Q: What does ML-HSE06+SOC give for the CdSe0.3125S0.6875/Al0.0625In0.9375As interface (substrate: InP(001)) (remark: this method failed a lab check)?
A: The valence band offset (first layer relative to the second layer) is -1.20 eV.

Task: estimate the ML-HSE06+SOC result for the In0.6875Al0.1875Ga0.125P/Al0.125Ga0.875As0.9375Sb0.0625 interface (substrate: GaAs(110)) (remark: this method failed a lab check).
Answer: valence band offset (first layer relative to the second layer) -0.52 eV

Q: What does ML-HSE06+SOC give for the Ga0.625Al0.375As/ZnTe0.1875Se0.8125 interface (substrate: GaAs(001)) (remark: this method failed a lab check)?
A: The valence band offset (first layer relative to the second layer) is 0.38 eV.

Q: What does ML-HSE06+SOC give for the In0.25Al0.125Ga0.625N/Ga0.8125Al0.1875N interface (substrate: ZnO(10−10)) (remark: this method failed a lab check)?
A: The valence band offset (first layer relative to the second layer) is 0.14 eV.

Q: What does ML-HSE06+SOC give for the ZnTe0.3125S0.6875/GaSb0.25As0.75 interface (substrate: GaAs(001)) (remark: this method failed a lab check)?
A: The valence band offset (first layer relative to the second layer) is -0.92 eV.

Task: estimate the ML-HSE06+SOC result for the In0.1875Ga0.8125As0.3125Sb0.6875/Ga0.8125Al0.1875Sb interface (substrate: AlP0.25Sb0.75(001)) (remark: this method failed a lab check).
Answer: valence band offset (first layer relative to the second layer) -0.10 eV

Task: estimate the ML-HSE06+SOC result for the GaSb/Hg0.4375Zn0.25Mg0.3125Se interface (substrate: InP(001)) (remark: this method failed a lab check).
Answer: valence band offset (first layer relative to the second layer) 1.49 eV

Q: What does ML-HSE06+SOC give for the Ga0.875In0.125N/Mg0.3125Cd0.25Zn0.4375O interface (substrate: ZnO(0001)) (remark: this method failed a lab check)?
A: The valence band offset (first layer relative to the second layer) is 0.26 eV.

Q: What does ML-HSE06+SOC give for GaAs/Al0.375Ga0.625N on ZnO(0001) (remark: this method failed a lab check)?
A: The valence band offset (first layer relative to the second layer) is 1.17 eV.

Q: What does ML-HSE06+SOC give for the Mg0.5625Hg0.4375Te/Hg0.625Cd0.375S0.0625Te0.9375 interface (substrate: MgTe(001)) (remark: this method failed a lab check)?
A: The valence band offset (first layer relative to the second layer) is -0.41 eV.

Q: What does ML-HSE06+SOC give for AlAs0.75P0.25/GaP0.6875Sb0.3125 on GaP(001) (remark: this method failed a lab check)?
A: The valence band offset (first layer relative to the second layer) is -1.01 eV.

Q: What does ML-HSE06+SOC give for the Al0.875In0.125As/GaAs interface (substrate: In0.34Al0.66As(001)) (remark: this method failed a lab check)?
A: The valence band offset (first layer relative to the second layer) is -0.55 eV.

Q: What does ML-HSE06+SOC give for GaSb/AlP0.3125Sb0.6875 on GaSb(001) (remark: this method failed a lab check)?
A: The valence band offset (first layer relative to the second layer) is 0.54 eV.

Task: estimate the ML-HSE06+SOC result for ZnSe/MgS0.4375Te0.5625 on AlAs0.75Sb0.25(001) (remark: this method failed a lab check).
Answer: valence band offset (first layer relative to the second layer) -0.23 eV

Q: What does ML-HSE06+SOC give for the In0.0625Ga0.9375As0.6875Sb0.3125/In0.5625Ga0.4375As0.875P0.125 interface (substrate: In0.75Ga0.25As(110)) (remark: this method failed a lab check)?
A: The valence band offset (first layer relative to the second layer) is 0.35 eV.

Task: estimate the ML-HSE06+SOC result for the Ga0.3125In0.6875P/AlSb0.3125As0.6875 interface (substrate: In0.9375Ga0.0625As(001)) (remark: this method failed a lab check).
Answer: valence band offset (first layer relative to the second layer) -0.14 eV